TlCrOI4 (space group C2) was studied in ML-DFT-r2SCAN, where its optical dielectric constant calculated with r2SCAN equals 7.25. Within ML-DD-RSH-CAM, In-site Zr (ZrIn) in tetragonal SnIn₂MgAs₄ (space group #121) (remark: further charges may be stable) is found to have an ε(+/0) − Ev of 1.00 eV. Within ML-RPBE, the (021) surface of SrLiH3 (space group Cmcm) is found to have a RPBE adsorption energy of H of 0.43 eV. GaSb/GaAs₀.₀₆₂₅Sb₀.₉₃₇₅, strained to InSb (110) was studied in ML-HSE06 with spin–orbit coupling (remark: this method failed a lab check), where its conduction band offset of the second layer with respect to the first layer equals -0.10 eV.